Estimates for ideal, clean interfaces

1. cubic ScPd3(100) on cubic CdF2(111): ML-predicted r²SCAN+rVV10 (remark: this method failed a lab check: work of separation) interfacial work of separation 1.55 J/m2